Al3Re on amorphous ZrO2; ML-DFT-r2SCAN (remark: a learned potential made the glass; this method failed a lab check); effective gate work function φm,eff: 3.66 eV
crystalline Mo3YN4 gate electrode on Al2O3; ML-DFT-r2SCAN (remark: a learned potential made the glass; this method failed a lab check); effective gate work function φm,eff: 3.46 eV
Nb3Hf gate electrode on Al2O3; ML-DFT-r2SCAN (remark: a learned potential made the glass; this method failed a lab check); effective gate work function φm,eff: 3.78 eV
NbTa gate electrode on SiO2; ML-DFT-r2SCAN (remark: a learned potential made the glass; this method failed a lab check); effective gate work function φm,eff: 3.97 eV
crystalline MoIrC2 gate electrode on SiO2; ML-DFT-r2SCAN (remark: a learned potential made the glass; this method failed a lab check); effective gate work function φm,eff: 4.44 eV
TiSi on amorphous HfSiO4 with 4.5 O/nm² between them; ML-DFT-r2SCAN (remark: a learned potential made the glass; this method failed a lab check); effective gate work function φm,eff: 4.31 eV
In3Ca gate electrode on Al2O3, interfacial oxygen 7 nm⁻²; ML-DFT-r2SCAN (remark: a learned potential made the glass; this method failed a lab check); effective gate work function φm,eff: 4.36 eV
largely disordered PtZn on amorphous Al2O3; ML-DFT-r2SCAN (remark: a learned potential made the glass; this method failed a lab check); effective gate work function φm,eff: 4.63 eV
La3W on amorphous Al2O3; ML-DFT-r2SCAN (remark: a learned potential made the glass; this method failed a lab check); effective gate work function φm,eff: 3.38 eV
crystalline Hf3BiC4 on amorphous HfO2; ML-DFT-r2SCAN (remark: a learned potential made the glass; this method failed a lab check); effective gate work function φm,eff: 4.17 eV
MnPt gate electrode on Al2O3, interfacial oxygen 2 nm⁻²; ML-DFT-r2SCAN (remark: a learned potential made the glass; this method failed a lab check); effective gate work function φm,eff: 5.13 eV
largely disordered Ti3Y gate electrode on HfSiO4, interfacial oxygen 4.5 nm⁻²; ML-DFT-r2SCAN (remark: a learned potential made the glass; this method failed a lab check); effective gate work function φm,eff: 3.72 eV
Ti3Cu gate electrode on Al2O3; ML-DFT-r2SCAN (remark: a learned potential made the glass; this method failed a lab check); effective gate work function φm,eff: 3.76 eV
Al3Sb on amorphous Al2O3 with 2 O/nm² between them; ML-DFT-r2SCAN (remark: a learned potential made the glass; this method failed a lab check); effective gate work function φm,eff: 3.60 eV
Hf3Zr gate electrode on Al2O3; ML-DFT-r2SCAN (remark: a learned potential made the glass; this method failed a lab check); effective gate work function φm,eff: 3.67 eV
Pt3La gate electrode on ZrO2, interfacial oxygen 7 nm⁻²; ML-DFT-r2SCAN (remark: a learned potential made the glass; this method failed a lab check); effective gate work function φm,eff: 4.96 eV
crystalline BeC on amorphous Al2O3 with 2 O/nm² between them; ML-DFT-r2SCAN (remark: a learned potential made the glass; this method failed a lab check); effective gate work function φm,eff: 3.81 eV
Cu3Zn on amorphous Al2O3; ML-DFT-r2SCAN (remark: a learned potential made the glass; this method failed a lab check); effective gate work function φm,eff: 4.03 eV
IrV gate electrode on HfSiO4, interfacial oxygen 2 nm⁻²; ML-DFT-r2SCAN (remark: a learned potential made the glass; this method failed a lab check); effective gate work function φm,eff: 4.73 eV
crystalline ScTaN2 gate electrode on HfO2; ML-DFT-r2SCAN (remark: a learned potential made the glass; this method failed a lab check); effective gate work function φm,eff: 3.55 eV
SbCd gate electrode on Al2O3; ML-DFT-r2SCAN (remark: a learned potential made the glass; this method failed a lab check); effective gate work function φm,eff: 4.15 eV
Lu3Ta gate electrode on ZrO2; ML-DFT-r2SCAN (remark: a learned potential made the glass; this method failed a lab check); effective gate work function φm,eff: 3.58 eV
LaTi gate electrode on HfO2; ML-DFT-r2SCAN (remark: a learned potential made the glass; this method failed a lab check); effective gate work function φm,eff: 3.30 eV
crystalline AlC gate electrode on ZrO2; ML-DFT-r2SCAN (remark: a learned potential made the glass; this method failed a lab check); effective gate work function φm,eff: 3.65 eV
RuMo gate electrode on Al2O3; ML-DFT-r2SCAN (remark: a learned potential made the glass; this method failed a lab check); effective gate work function φm,eff: 4.16 eV
CoW gate electrode on ZrO2; ML-DFT-r2SCAN (remark: a learned potential made the glass; this method failed a lab check); effective gate work function φm,eff: 4.23 eV
W3Tl gate electrode on SiO2; ML-DFT-r2SCAN (remark: a learned potential made the glass; this method failed a lab check); effective gate work function φm,eff: 4.09 eV
largely disordered Zr3Pt on amorphous Al2O3 with 7 O/nm² between them; ML-DFT-r2SCAN (remark: a learned potential made the glass; this method failed a lab check); effective gate work function φm,eff: 3.51 eV
crystalline W3Nb gate electrode on HfO2; ML-DFT-r2SCAN (remark: a learned potential made the glass; this method failed a lab check); effective gate work function φm,eff: 3.87 eV
AlNi gate electrode on SiO2; ML-DFT-r2SCAN (remark: a learned potential made the glass; this method failed a lab check); effective gate work function φm,eff: 4.12 eV
largely disordered Mo3Ti gate electrode on HfSiO4; ML-DFT-r2SCAN (remark: a learned potential made the glass; this method failed a lab check); effective gate work function φm,eff: 4.13 eV
Zr3Si gate electrode on Al2O3; ML-DFT-r2SCAN (remark: a learned potential made the glass; this method failed a lab check); effective gate work function φm,eff: 3.67 eV